LiNH₂SO₃ (Pca2₁, No. 29) by ML-DFT-r2SCAN → static dielectric constant ε_0 4.4
Y₂SiO₅(11-1) deposited on MgB₉N(0001) by ML-r²SCAN+rVV10 with HSE06 band edges → valence-band offset (film minus the substrate) -3.2 eV
Ba(OH)₂·H₂O (Pmc2₁, No. 26) by ML-r²SCAN+rVV10 → effective mass (holes) 5 mₑ
Sr₆B₃Sb₃P₂O₁₂ (P-4m2, No. 115) by ML-DFT-r2SCAN → static dielectric constant ε_0 15
CoNi₅Pt₆ (Cmmm, No. 65) by ML-DFT-r2SCAN → intrinsic resistivity at 300 K 5 uOhm cm
Ta6VPt (Pm-3), (100) surface by ML-DFT-r2SCAN → vacuum work function 4.1 eV
CsRuCrO₄ (P2, No. 3) by ML-DFT-HSE06 → predicted bandgap 1.9 eV
amorphous Zr70Y30 oxide by ML-DFT-r2SCAN (remark: a learned potential made the glass) → low-frequency dielectric constant 23
Nb₃N₄ (Pnnm, No. 58) by ML-DFT-r2SCAN → intrinsic resistivity at 300 K 151 uOhm cm
amorphous Cr29La26Zr25Si20 oxide by ML-r²SCAN with HSE06's shift (remark: a learned potential made the glass; this method failed a lab check) → predicted optical band gap E_g from the Tauc plot 4.1 eV
Ra₂SrS₃ (P-3m1, No. 164) by ML-r²SCAN+rVV10 → effective mass (holes) 1.1 mₑ
melt-quenched amorphous Si-Ca-O-N (cation ratio Si:Ca = 72:28, N/(N+O) = 0.18) by ML-r²SCAN with HSE06's shift (remark: a learned potential made the glass; this method failed a lab check) → predicted optical band gap E_g from the Tauc plot 5.8 eV
KYCd₂Te₄ (P-3m1, No. 164) by ML-r²SCAN and r²SCAN+rVV10 → static dielectric constant ε_0 12
Ag(001)/LiF(110) by ML-r²SCAN+rVV10 (remark: this method failed a lab check) → work of separation (WoS) 0.5 J/m2
LaLuV₂O₆ (P2₁, No. 4), 300 K by ML-r²SCAN+U → lattice thermal conductivity without isotope scattering 4 W m⁻¹ K⁻¹
largely disordered BeTa on top of a-HfO₂, with 4.5 O/nm² at the interface by ML-DFT-r2SCAN (remark: a learned potential made the glass; this method failed a lab check) → effective metal work function 3.8 eV